Formula & Symmetry & System & Method & Result \\
\hline
Mg3Y2 & #148 & - & ML-DFT-r2SCAN & density 3.04 g/cm3 \\
MgMn2Tc2F17 & #81 & at T = 300 K & ML-r2SCAN+rVV10 & heat-capacity-weighted anharmonic phonon linewidth as a percentage of frequency 4.42 \\
Sc3TaCo3O12 & #2 & - & ML-DFT-r2SCAN & Poisson ratio 0.298 \\
CsSbTe & Pm & - & ML-r2SCAN+rVV10 & estimated Eg (direct) 0.89 eV \\
Sr3Rh7Al2 & #166 & - & ML-DFT-r2SCAN & product of resistivity and electron mean free path along the least favourable axis 38.6 ×10⁻¹⁶ Ω m² \\
K5Na5Br4F6 & #12 & - & ML-r2SCAN shifted to the HSE06 gap & estimated absorption onset relative to the band gap 0.051 eV \\
KVMoO6 & #160 & - & ML-r2SCAN+rVV10 & elastic stiffness constant C12 79 GPa \\
praseodymium oxyselenide (Pr2O2Se) & #164 & - & ML-DFT-r2SCAN & effective mass of the electron polaron 0.82 mₑ \\
NaLiHfTeO6 & #34 & - & ML-r2SCAN+SOC & k-linear conduction-band spin-splitting coefficient 0.0672 eV Å \\
Pt3Rh4Zn & #123 & - & ML-DFT-r2SCAN & ε″ (interband, 1.5 eV) 40.7 \\
HfMg3ScZn17 & #12 & - & ML-DFT-r2SCAN & color coordinate L* 84.4 \\
TlBiGe2S6 & P-6 & - & ML-DFT-r2SCAN & minimum lattice thermal conductivity 0.371 W/m-K \\